Rough figures, taken from calculations and perturbed at random

Within approximate HSE06, a C_O substitution paired with a hydrogen atom at an interstitial site in HfZrO4 (space group Pc) (an ordered alloy) is found to have a binding energy, neutral complex from neutral partners of 3.58 eV.

Al on Ga's site next to N on O's site in β-Ga2O3 (space group C2/m) was studied in approximate HSE06 (remark: Al_Ga–N_O(+3) has rearranged away from the named sites), where its pair binding energy at total charge +3 equals 0.27 eV.

Within approximate HSE06, the Si vacancy paired with an extra, interstitial H atom in 3C-SiC (space group F-43m) (remark: v_Si–H_i(+1) can rearrange into a lower defect; v_Si–H_i can rearrange into a lower defect; v_Si can rearrange into a lower defect) is found to have a reaction energy gain for v_Si(0) + H_i(+1) → v_Si–H_i(+1) of 2.65 eV.

Within approximate HSE06, Ge on the Al site next to interstitial H in corundum (Al2O3) is found to have a binding energy (attraction positive) for Ge_Al(0) + H_i(-1) → Ge_Al–H_i(-1) of 1.26 eV.

One As atom in place of a host N atom directly beside one P atom in place of a host N atom in wurtzite GaN (space group P63mc) was studied in approximate HSE06, where its association energy for As_N(0) + P_N(0) → As_N–P_N(0) equals -0.03 eV.

Within approximate HSE06, the nearest-neighbour configuration of the Al_Hf substitutional defect and the O vacancy in baddeleyite-type HfO2 is found to have a binding energy (positive if they attract) (Fermi level at the conduction band's bottom) of -0.32 eV.